Estimates, from a fitted model

compound | ML-estimated volume per atom [Å³]
CrBi2Br2O11, 14.83
LuBe2B5O11, 9.20
FeBi2Te2Cl3O7, 17.82
MgTeSO6, 13.07
Ba6Cl3N5, 25.5
HI3Cl2, 32.1
RbH5O3, 10.28
Na2Ga2SiS6, 22.7